Predictions of a model fitted to DFT for possibly hypothetical materials

With ML-r2SCAN+rVV10, we obtain for monolayer WSi2N4 on Td-MoTe2 an unrelaxed W_sep of 0.27 J m⁻².
Calculations on Bi2MoO6 (bismuth molybdenum oxide) [I4_1/acd] with ML-HSE06 yield a high-frequency dielectric constant of 5.50.
With ML-r²SCAN, we obtain for Zr13Fe2 [P-1] a plasma frequency ωp of 1.91 eV.
With ML-r²SCAN, we obtain for an AlRu/Al2O3 stack (remark: a learned potential made the glass) a rigid work of separation of 1.95 J m⁻².
Calculations on V2PdSe6 in bilayer form with ML-r2SCAN+rVV10 (remark: this method failed a lab check) yield a separation work of 0.378 J m⁻².
Calculations on the interface between Tl and AlGaAs2(001) with ML-r²SCAN yield an energy per unit interface area of 0.73 J m⁻².
With ML-HSE06, we obtain for V on Cd's site in Cd4Te3Se [P-43m] (remark: further charges may be stable) a trap level Et − Ev (+/0) of 0.73 eV.
With ML-HSE06 + spin-orbit coupling, we obtain for the In0.25Al0.75As0.6875P0.3125/Al0.6875In0.3125As heterojunction (substrate: GaAs(001)) (remark: this method failed a lab check) a hole barrier from In0.25Al0.75As0.6875P0.3125 into In0.3125Al0.6875As of -0.24 eV.
With ML-r2SCAN+rVV10, we obtain for AcLaHfGaO6 [P-4m2] a formation enthalpy of -3.35 eV/atom.
With ML-r²SCAN, we obtain for a Cd7Zn8SnSe8S8(100) slab [P1] a surface energy of 0.37 J m⁻².
Calculations on a (110)-oriented surface of YInAl2O6 (yttrium indium aluminum oxide) [Imm2] (from the bulk band edges) with ML-HSE06 yield an ionization potential (IP) of 7.34 eV.
With ML-r2SCAN+rVV10, we obtain for Fm-3m Li2S(110) on P21 HfZrO4(001) [ferroelectric hafnia (100)] (remark: this method failed a lab check) an interface separation energy of 1.21 J m⁻².
With ML-r²SCAN, we obtain for a (100)-oriented surface of Hf-Zn-Al compound Hf2Zn2Al [Cmmm] a surface energy of 1.93 J m⁻².
With ML-r²SCAN, we obtain for Ba2Ag2In3Si (barium silver indium silicide) [Cm] a formation enthalpy of -0.40 eV/atom.
With ML-r2SCAN+rVV10, we obtain for a TlCu5O(OH)6F5(11-2) slab [Pm] a surface energy of 0.70 J m⁻².
Calculations on LiAl2SbO6 [R3] with ML-r²SCAN (remark: without LO-TO splitting) yield a highest optical phonon frequency at Γ of 764 cm⁻¹.
With ML-r²SCAN, we obtain for amorphous Si0.45Sr0.26La0.17Mg0.12O1.535 (remark: a learned potential made the glass) an energy of formation per atom of -3.22 eV/atom.
Calculations on MgSbH [C2] with ML-r²SCAN yield an effective mass of electrons of 0.30 m_e.
Calculations on Np2Zn3Ag3Br13Cl6 [P-1] with ML-r2SCAN+rVV10 yield a hole effective mass of 4.4 m_e.
Calculations on a film of BaHBr(001) on Sr2SnS4(100), coincidence cell 2 with ML-r2SCAN+rVV10 with HSE06 band edges yield a hole barrier from BaHBr into Sr2SnS4 of -0.09 eV.
Calculations on Sn(100)/CuInSe2(101) with ML-r2SCAN+rVV10 (remark: this method failed a lab check) yield an interface separation energy of 0.62 J m⁻².
Calculations on CdSe/In0.0625Al0.9375As0.5625Sb0.4375 on GaSb(110) with ML-HSE06 + spin-orbit coupling (remark: this method failed a lab check) yield a hole barrier from CdSe into In0.0625Al0.9375As0.5625Sb0.4375 of -1.01 eV.
Calculations on Co2AlSi2(11-20)/TiO2(100) [P4_2/mnm] with ML-r2SCAN+rVV10 (remark: this method failed a lab check) yield an interface separation energy of 1.05 J m⁻².
With ML-HSE06 + spin-orbit coupling, we obtain for the In0.3125Al0.125Ga0.5625N/Ga0.625In0.375N heterojunction (substrate: Mg0.0625Zn0.9375O(0001)) (remark: this method failed a lab check) a hole barrier from In0.3125Al0.125Ga0.5625N into In0.375Ga0.625N of -0.14 eV.
With ML-r²SCAN, we obtain for the (201) surface of Mn2Au6Zn [P42/mnm] a vacuum work function of 4.70 eV.
Calculations on the (111) surface of CdFe2O4 [Fd-3m] with ML-PBEsol yield a surface energy of 1.34 J m⁻².
Calculations on Mg2O3 (magnesium oxide) [Ia-3] with ML-HSE06 yield a high-frequency dielectric constant of 2.78.
With ML-r²SCAN, we obtain for the Sn-Pd-Ga compound Sn3Pd2Ga2 [P-4m2] a bulk elastic modulus of 85 GPa.
Calculations on a vacancy on the S sublattice in Pb2InPaS6 (lead indium protactinium sulfide) [P2_1/c] (growth conditions giving the lowest defect formation energy) with ML-r2SCAN+rVV10 with HSE06 band edges (remark: further charges may be stable) yield a defect formation energy at mid-gap of 1.02 eV.
With ML-r²SCAN, we obtain for amorphous B9Co60Y31 (remark: a learned potential made the glass) a ΔE_form of -0.02 eV/atom.
With ML-r²SCAN, we obtain for Sm4Mg7Ge6 (samarium magnesium germanide) [C2/m] a plasma frequency ωp of 2.27 eV.
With ML-r²SCAN, we obtain for a Bi3Ir/ZrO2 stack (remark: a learned potential made the glass) a rigid work of separation of 0.13 J m⁻².